{"compound": "orthorhombic BaAg2SnS4", "space_group": "#23", "method": "ML-DD-r2SCANH with spin-orbit coupling", "estimated band gap Eg [eV]": 1.7}